Surrogate-model predictions for known or invented materials (not simulated directly).

glassy NbGeS (atomic ratio Nb:Ge:S = 20:25:55) was studied in ML-DFT (r2SCAN) (remark: a learned potential made the glass), where its ε_s equals 13.0. Within ML-r2SCAN with HSE06 band edges, a Gd interstitial (Gd(i)) in CaGd2O4 (space group Cmcm) (under the most favorable growth conditions for the defect) (remark: further charges may be stable) is found to have a defect formation energy E^f for a mid-gap Fermi level of -0.37 eV. The (1-20) surface of In4As2Se3 (space group P1) was studied in ML-r2SCAN+rVV10, where its ionization potential (IP) equals 5.64 eV. Within ML-r2SCAN+rVV10 with HSE06 band edges, Ba on Cl's site in Ba3CaP2Cl2 (space group I4/mmm) (remark: further charges may be stable) is found to have a trap level E_t − E_v (0/-) of 1.07 eV. LaPd3(111) (Pm-3m) deposited on Zn3P2(001) (P4_2/nmc) was studied in ML-r2SCAN+rVV10 with HSE06 band edges (remark: this method failed a lab check), where its n-type Schottky barrier height equals 0.88 eV. glassy CoBC (atomic ratio Co:B:C = 18:50:32, 2.139 g/cm3) was studied in ML-r2SCAN+rVV10 (remark: a learned potential made the glass), where its Young's modulus (Y) equals 222 GPa. Within ML-r2SCAN+rVV10, monolayer MoSi2N4 in contact with Rh(111) is found to have an energy per unit area to separate the interface into unrelaxed slabs of 0.55 J/m^2. Within ML-r2SCAN+rVV10 with HSE06 band edges, a film of CuZn(110) on SnO2(101) is found to have an n-type Schottky barrier height of -0.08 eV. Within ML-DFT (r2SCAN), Ca6Al2As3IrO18 (space group R-3m) is found to have a K_0 of 174 GPa. AlNiSb4 (space group P2/m) was studied in ML-DFT (r2SCAN), where its shear modulus of elasticity equals 28.5 GPa. ZnAl2SnO6 (space group R3) was studied in ML-r2SCAN+rVV10, where its valence-band hole effective mass equals 3.3 m0. Within ML-DFT (r2SCAN), RhCuAl4 (space group Cmcm) is found to have a predicted E_g of 0.00 eV.